Surrogate-model predictions

Formula & Method & Remark & Result \\
\hline
film of Zr(0001) on Ta2C(0001) & ML-predicted r²SCAN+rVV10 & this method has passed no lab check, and failed one on pairs that react & work of separation (WoS) 4.59 J m-2 \\
P-3m1 Sc2C(0001)/Pm-3m YPt3(111) & ML-predicted r²SCAN+rVV10 & - & work of interfacial separation 3.72 J m-2 \\
Cmc21 MoP2(021) on R-3m YOF(0001) & ML-predicted r²SCAN+rVV10 & this method failed a lab check: work of separation & work of interfacial separation 0.37 J m-2 \\
Fm-3m Cu(111)/Fd-3m YPt2(100) & ML-predicted r²SCAN+rVV10 & - & work of interfacial separation 2.93 J m-2 \\
Pnma SrCaSn(001)/F-43m ZnTe(111)B & ML-predicted r²SCAN+rVV10 & - & work of interfacial separation 0.96 J m-2 \\
P63/mmc RhTe(10-10)/Fm-3m PbTe(110) & ML-predicted r²SCAN+rVV10 & this method failed a lab check: work of separation & work of interfacial separation 0.44 J m-2 \\
Pnma SnS(100)/P-4m2 Ga2AsP(100) [zincblende (110)] & ML-predicted r²SCAN+rVV10 & - & work of interfacial separation 0.38 J m-2 \\
P21212 Pd7Se4(010) on P63/mmc Cd(0001) & ML-predicted r²SCAN+rVV10 & - & work of interfacial separation 1.95 J m-2 \\
P4/mmm TiAl(101)/Im-3m Nb(110) & ML-predicted r²SCAN+rVV10 & - & work of interfacial separation 3.89 J m-2 \\
Im-3m W(110)/Pbcn CaNb2O6(100) & ML-predicted r²SCAN+rVV10 & this method failed a lab check: work of separation & work of interfacial separation 0.44 J m-2 \\
I4/mcm Nb5Ge3(110) on P2/c Lu2WO6(101) & ML-predicted r²SCAN+rVV10 & this method failed a lab check: work of separation & work of interfacial separation 2.39 J m-2 \\
film of Cu(111) on Y-terminated YB2(11−21) & ML-predicted r²SCAN+rVV10 & this method has passed no lab check, and failed one on pairs that react & work of separation (WoS) 2.15 J m-2 \\